A fitted model's guesses for real and hypothetical materials (not simulated directly).

When a neutral Se vacancy in Li2W3Se4 in P-1 (Se-rich) is calculated with ML-DFT-r2SCAN, the defect formation enthalpy ΔHf is 3.30 eV. When the (001) surface of Y6Hf7Cu2N3 in P4mm is calculated with ML-DFT-r2SCAN, the surface formation energy is 0.98 J/m2. We ran ML-r²SCAN+U on CsCrV2O7 in P2/c (remark: without LO-TO splitting) and found that its highest optical phonon frequency at Γ is 983 1/cm. We ran ML-DFT-r2SCAN on Li3Tl2RhO6 in C2/m and found that its effective hole mass is 3.06 m_0. We ran ML-DFT-r2SCAN on the SrCuAs2(1 0 2) surface in P4/nmm and found that its workfunction is 3.81 eV. We ran ML-r²SCAN with HSE06 band edges on a TaSn2 contact on InAlAs2(110) (remark: this method failed a lab check) and found that its n-type Schottky barrier is 0.66 eV. When the (112) surface of La2YNi2 in P4/mbm is calculated with ML-DFT-r2SCAN, the workfunction is 2.84 eV. We ran ML-DFT-r2SCAN on Sr2RhZn3Si4 in P-4m2 and found that its predicted energy gap is 0.00 eV.